# Learned estimates of DFT results for possibly hypothetical materials (not first-principles results)

1L-Bi2Se3 contacted by Ir (100) by ML-r²SCAN+rVV10 with HSE06 band edges (remark: this method failed a lab check) -> Schottky barrier height for electrons -0.50 eV
tetragonal CuInSe2 (P-4m2), V(Cu)^{×}, copper chemical potential at its upper limit by ML-r²SCAN -> energy of formation 0.29 eV